Crystal; Space group; System; Theory; Formation energy E_f [eV]
ordered BeSe0.5S0.5; P-42c; neutral v_Be center, Be-rich; ML-DFT (r2SCAN); 4.4
SrNb2O6; P-31m; neutral Nb vacancy, Nb-rich; ML-DFT (r2SCAN); 14.7
La2Hf2O7; Fd-3m; neutral O vacancy, O-rich; ML-DFT (r2SCAN); 6.8
ZnGa4P4S; R3m; neutral Ga vacancy, Ga-rich; ML-DFT (r2SCAN); 4.3
CaAg2SiTe4; I-42m; neutral v_Ag center, Ag-rich; ML-DFT (r2SCAN); 0.2
BaPd5As2; Immm; neutral v_Ba center, Ba-rich; ML-DFT (r2SCAN); 3.9
Mn4S; R-3m; neutral S vacancy, S-rich; ML-DFT (r2SCAN); 2.6
SrY3Ta2V2O12; P1; neutral O vacancy, O-rich; ML-DFT (r2SCAN); 6.1
Ba3Pd4Sb4; C2/m; neutral v_Ba center, Ba-rich; ML-DFT (r2SCAN); 3.9
BiTeS4; P4/nmm; neutral S vacancy, S-rich; ML-r2SCAN+rVV10; -0.2
Tb3AuO6; P-1; neutral O vacancy, O-rich; ML-DFT (r2SCAN); 2.7
CsLaMn2F9; P4mm; neutral v_F center, F-rich; ML-r2SCAN+U; 4.7
SrZrPaGa; Pmmm; neutral v_Sr center, Sr-rich; ML-DFT (r2SCAN); 1.2
SrSc2Ta2Bi6O18; P-1; neutral v_O center, O-rich; ML-r2SCAN+U; 4.0
La3AsO3; R-3; neutral O vacancy, O-rich; ML-DFT (r2SCAN); 6.3
Ti2VSc; Fm-3m; neutral Va_Sc center, Sc-rich; ML-DFT (r2SCAN); 1.9
rubidium indium diselenide (RbInSe2); I4/mcm; neutral v_Se center, Se-rich; ML-r2SCAN+rVV10; 2.7
gallium vanadate (GaVO4); C2221; neutral Va_Ga center, Ga-rich; ML-DFT (r2SCAN); 9.4
ZnScPd6; P63/mmc; neutral v_Pd center, Pd-rich; ML-DFT (r2SCAN); 1.1
CuAl2Ir2O7Cl2; Pnma; neutral v_Ir center, Ir-rich; ML-DFT (r2SCAN); 3.8
Al2Ga2PtC4; Pna21; neutral v_Al center, Al-rich; ML-DFT (r2SCAN); 3.8
SrPdZn3; I4mm; neutral v_Zn center, Zn-rich; ML-DFT (r2SCAN); 0.8
NiSbTe; P21/c; neutral v_Te center, Te-rich; ML-r2SCAN+rVV10; 1.9
CdGaSbS; Pmm2; neutral v_Ga center, Ga-rich; ML-DFT (r2SCAN); 2.3
W(SbO3)(SbO4); C2; neutral O vacancy, O-rich; ML-r2SCAN+U; 2.2
Fe3Sn7; R3m; neutral v_Sn center, Sn-rich; ML-DFT (r2SCAN); 0.4
Bi2CuScSe5; Cmc21; neutral Se vacancy, Se-rich; ML-r2SCAN+rVV10; 1.9
aluminum triazide (Al(N3)3); R-3m; neutral v_N center, N-rich; ML-DFT (r2SCAN); 0.4
ordered Ta0.8Nb1.2FeRh; Fm-3m; neutral v_Fe center, Fe-rich; ML-DFT (r2SCAN); 1.5
Zr3Ta6C8; P-31m; neutral Ta vacancy, Ta-rich; ML-DFT (r2SCAN); 4.6
Li4SrSi2S2; P-3m1; neutral v_Si center, Si-rich; ML-r2SCAN+rVV10; 1.9
CuC5; P-3m1; neutral v_C center, C-rich; ML-DFT (r2SCAN); 2.7